These calculated values have been blurred a little, so none is exact

hexagonal La2O3, La vacancy in the first coordination shell of F occupying one O site by approximate HSE06 (remark: the host may rearrange around F_O–v_La(+1); F_O–v_La can rearrange into a lower defect; the host may rearrange around v_La(0)) → energy lowering upon pairing, F_O(+1) + v_La(0) → F_O–v_La(+1) 0.05 eV